La2MgIr3Sb4 (P1), (100) surface plane | ML-DFT-r2SCAN | work function 3.9 eV
Ce3ThSc8Si4 (P-4n2), (102) surface plane | ML-DFT-r2SCAN | work function 3.1 eV